| Compound | Space group | Case | Functional | Remark | Result |
|---|---|---|---|---|---|
| B2GaRe5 | I4/mcm | B–Ga exchange defect, charge: 0 | ML-r2SCAN | - | formation energy of a pair of neighbouring anti-site defects 1.57 eV |
| hexagonal Ti(10-11) deposited on cubic Mg3NF3(100) | - | - | ML-r2SCAN+rVV10 | this method failed a lab check | ideal work of separation 1.75 J m⁻² |
| BaCaP2Sr | Cmc21 | - | ML-r2SCAN+rVV10 | - | isotopically pure average lattice thermal conductivity at 300 K (r2SCAN, BTE) 1.79 W m-1 K-1 |
| Hf3Te4 | P63/m | (10-10) surface plane | ML-r2SCAN | - | E_surf 0.59 J m⁻² |
| Br2Cd | R-3m | - | ML-HSE06 | - | ε_inf 3.73 |
| Sc(0001)/MoC(10−11) interface | - | - | ML-r2SCAN+rVV10 | this method failed a lab check | ideal work of separation 3.94 J m⁻² |
| glassy Si22.7Hf10.7O66.7 | - | - | ML-r2SCAN+rVV10 | a learned potential made the glass | volumetric mass density 4.18 g cm⁻³ |
| CaCu3O12V4 | R-3 | - | ML-r2SCAN+U | without LO-TO splitting | highest phonon wavenumber at q = 0 (without LO–TO splitting) 737 cm⁻¹ |